Estimated by a model fitted to DFT

When a vacancy of N next to a vacancy of N in sinoite (Si2N2O) is calculated with surrogate HSE06 (remark: shallow levels aren't counted), the depth of the +2/+1 level below the CBM is 4.76 eV.
We ran estimated HSE06 on the Bi_C-O_C complex in cubic diamond (C) (remark: shallow levels aren't counted) and found that its depth of the -1/-2 level below the CBM is 0.29 eV.
We ran surrogate HSE06 on a complex of the V_Hf defect and the La_Hf substitutional defect at nearest-neighbour separation in HfZrO4 (Pc) (an ordered alloy) (remark: shallow levels aren't counted) and found that its energy of the +1/0 transition below the conduction band bottom is 4.79 eV.
When a complex of silver replacing a zinc atom and a Cd_Ga substitution in crystalline InGaZnO4, with Ga and Zn ordered in rows is calculated with ML-HSE06 (remark: shallow levels aren't counted), the CBM-referenced depth of ε(-1/-2) is 1.57 eV.